Machine-learning estimates, not calculations

- ThN (100) (Fm-3m) on a Mg (10-10) (P6₃/mmc) substrate: ML-r2SCAN+rVV10 work of separation 1.32 J/m²
- CoSi₂ (110) (Fm-3m) on a TlCl (100) (Pm-3m) substrate: ML-r2SCAN+rVV10 (remark: this method failed a lab check: work of separation) work of separation 0.57 J/m²
- NaI (100) (Fm-3m) on a BaSe (100) (Fm-3m) substrate: ML-r2SCAN+rVV10 work of separation 0.55 J/m²
- Mo₅Si₃ (110) (I4/mcm) on a NiS (11-20) (R3m) substrate: ML-r2SCAN+rVV10 work of separation 3.06 J/m²
- 6H SiC(10-10) on I4/mmm Ba2PbO4(001): ML-r2SCAN+rVV10 work of separation 1.47 J/m²
- HfN (100) (Fm-3m) on a Ge (100) (Fd-3m) substrate: ML-r2SCAN+rVV10 (remark: this method failed a lab check: work of separation) work of separation 1.89 J/m²
- AlF₃ (10-14) (R-3c) on a K₂SnCl₆ (110) (Fm-3m) substrate: ML-r2SCAN+rVV10 work of separation 0.65 J/m²
- Na(110) on C(001) (diamond structure): ML-r2SCAN+rVV10 (remark: this method failed its lab check) work of separation 1.21 J/m²
- Ta₂C (01-11) (P-3m1) on a Ti₂N (210) (P4₂/mnm) substrate: ML-r2SCAN+rVV10 work of separation 5.14 J/m²
- Hf₃Si₂ (110) (P4/mbm) on a Pd₂Ge (10-10) (P-62m) substrate: ML-r2SCAN+rVV10 work of separation 4.17 J/m²
- AlB₂ (0001) (P6/mmm) on a TiW (111) (Fd-3m) [bcc (111)] substrate: ML-r2SCAN+rVV10 work of separation 4.38 J/m²
- R-3m KYS2(10-11) on Pnma SrCaSi(001): ML-r2SCAN+rVV10 work of separation 0.69 J/m²
- Cmcm ScSi(010) on R-3m CdCN2(11-20): ML-r2SCAN+rVV10 (remark: this method failed a lab check: work of separation) work of separation 1.73 J/m²
- Lu (0001) (P6₃/mmc) on a ZnSe₂ (110) (Pa-3) substrate: ML-r2SCAN+rVV10 (remark: this method failed a lab check: work of separation) work of separation 3.65 J/m²
- La₂O₂Te (102) (I4/mmm) on a BaH₂ (100) (Pnma) substrate: ML-r2SCAN+rVV10 work of separation 0.86 J/m²
- Na (110) bonded to Si-terminated Mo₅Si₃ (110): ML-r2SCAN+rVV10 (remark: this method has passed no lab check, and failed one on pairs that react) work of separation 1.31 J/m²
- Sc (0001) bonded to V-terminated VB₂ (0001): ML-r2SCAN+rVV10 (remark: this method has passed no lab check, and failed one on pairs that react) work of separation 3.76 J/m²
- NbN (10-10) (P-6m2) on a Sr₂TiO₄ (001) (I4/mmm) substrate: ML-r2SCAN+rVV10 (remark: this method failed a lab check: work of separation) work of separation 0.73 J/m²
- ZnSe (110) (F-43m) on a Pb₂O₃ (100) (P2₁/c) substrate: ML-r2SCAN+rVV10 work of separation 0.81 J/m²
- P-6m2 WC(11-20) on R-3c Fe2O3(01-12): ML-r2SCAN+rVV10 (remark: this method failed a lab check: work of separation) work of separation 3.3 J/m²
- Co₂FeGa (100) (Fm-3m) on a Ga (111) (Cmce) substrate: ML-r2SCAN+rVV10 work of separation 3.33 J/m²
- MgB₂ (0001) (P6/mmm) on a HfB₂ (10-11) (P6/mmm) substrate: ML-r2SCAN+rVV10 work of separation 4.54 J/m²
- SrNbO₃ (101) (Pnma) on a C (100) (Fd-3m) substrate: ML-r2SCAN+rVV10 (remark: this method failed a lab check: work of separation) work of separation 3.8 J/m²
- Pd₂Si (11-21) (P-62m) on a Co₂Si (001) (Pnma) substrate: ML-r2SCAN+rVV10 work of separation 3.45 J/m²